Estimated by a model fitted to DFT

Ag2SO4(001)/NaBr(100) junction by estimated r2SCAN+rVV10 => work of separation 0.54 J/m2
Ti(0001)/As2Te3(100) junction by estimated r2SCAN+rVV10 (remark: this method failed a lab check: work of separation) => work of separation 3.29 J/m2
Im-3m V(110) on Fm-3m Al(111) by estimated r2SCAN+rVV10 => work of separation 4.24 J/m2
TaO2(110)/Nb4N5(100) junction by estimated r2SCAN+rVV10 => work of separation 2.51 J/m2
TaS2(0001)/CsAgO(110) junction by estimated r2SCAN+rVV10 (remark: this method failed a lab check: work of separation) => work of separation 0.49 J/m2
Ta3B2(110)/MgPd(110) junction by estimated r2SCAN+rVV10 => work of separation 3.73 J/m2
ScSi(001)/SiO2(001) [P41212] junction by estimated r2SCAN+rVV10 (remark: this method failed a lab check: work of separation) => work of separation 1.93 J/m2
NiSi2(110)/trigonal Si3N4(10-10) junction by estimated r2SCAN+rVV10 (remark: this method failed a lab check: work of separation) => work of separation 2.36 J/m2
TiN(100)/KDyS2(10-14) junction by estimated r2SCAN+rVV10 (remark: this method failed a lab check: work of separation) => work of separation 0.69 J/m2
Pd(100)/Sr2PdO3(001) junction by estimated r2SCAN+rVV10 (remark: this method failed a lab check: work of separation) => work of separation 1.09 J/m2
NiAl(110)/BAs(100) junction by estimated r2SCAN+rVV10 (remark: this method failed a lab check: work of separation) => work of separation 2.19 J/m2
fcc Co(110)/Li(100) junction by estimated r2SCAN+rVV10 => work of separation 2.37 J/m2
Al(100)/MgB2(10-11) junction by estimated r2SCAN+rVV10 => work of separation 2.2 J/m2
TaON(100)/AlF3(01-12) junction by estimated r2SCAN+rVV10 => work of separation 1.66 J/m2
corundum-type Al2O3(01−12) covered by Rh(111) by estimated r2SCAN+rVV10 (remark: this method failed a lab check: a work of adhesion's change between two substrates) => work of separation 1.58 J/m2
P6222 NbGe2(10-11) on P42/mnm MoO2(100) by estimated r2SCAN+rVV10 => work of separation 1.4 J/m2